Output of a DFT surrogate (not first-principles results):

C2/c Nb2O5(100) on P4/mmm FePt(100) | ML-r²SCAN+rVV10 (remark: this method failed a lab check) | work of separation: 1.88 J m-2
SrIn2O4(100)/PtCoO2(01-12) interface | ML-r²SCAN+rVV10 (remark: this method failed a lab check) | work of separation: 1.55 J m-2
WO3(001)/Ge2Sb2Te5(0001) interface | ML-r²SCAN+rVV10 (remark: this method failed a lab check) | work of separation: 0.27 J m-2
SrGa4(112)/ZrSi2(010) interface, fit 3 | ML-r²SCAN+rVV10 (remark: this method failed a lab check) | work of separation: 2.25 J m-2